# Surrogate-model predictions for possibly hypothetical materials (not calculations)

Calculations on Ga2GeMgO6 (Imma, no. 74) with ML-DFT-HSE06 yield an estimated least direct gap with spin-orbit coupling of 4.25 eV.
With ML-DFT-r2SCAN, we obtain for BeF6FrGa (Imma, no. 74) an estimated least direct gap with spin-orbit coupling of 6.96 eV.